Within ML-r²SCAN with hybrid band edges, the Sc₀.₇Ti₀.₃O₁.₆₅/1L-WS₂ interface (remark: a learned potential made the glass; this method failed a lab check) is found to have a band offset CBM(Sc₀.₇Ti₀.₃O₁.₆₅) − CBM(WS₂) of 1.44 eV.